Estimated by a model fitted to DFT

With estimated r²SCAN+rVV10, we obtain for C54 RuAl2(001) covered by hexagonal WSe2(0001) a work of separation of 0.53 J/m².
Calculations on cubic LaMg2(100) covered by orthorhombic Cr3C2(100) with estimated r²SCAN+rVV10 yield a work of separation of 2.67 J/m².
With estimated r²SCAN+rVV10, we obtain for hexagonal MoTe2(0001) covered by body-centered cubic W(100) (remark: this method failed a lab check: work of separation) a work of separation of 1.79 J/m².
With estimated r²SCAN+rVV10, we obtain for I4/mcm TiSb2(101) on I-4 BPO4(100) (remark: this method failed a lab check: work of separation) a work of separation of 0.43 J/m².